ML estimates for real and hypothetical materials:

* Ca3ScMn2Bi3B2Rh6 in P4/mbm: ML-DFT-r2SCAN largest on-site spin moment (sphere-integrated) 3.80 Bohr magnetons
* triclinic Ba4 Co3 Cu5 O24 Sr4 in No. 1: ML-r2SCAN+U largest on-site spin moment (sphere-integrated) 2.59 Bohr magnetons
* Co2AgSnRu2Pt2 in P4/nmm: ML-DFT-r2SCAN largest on-site spin moment (sphere-integrated) 2.08 Bohr magnetons
* orthorhombic Be17 Co1 Mn2 Sn2 Zn1 in No. 36: ML-DFT-r2SCAN largest on-site spin moment (sphere-integrated) 2.83 Bohr magnetons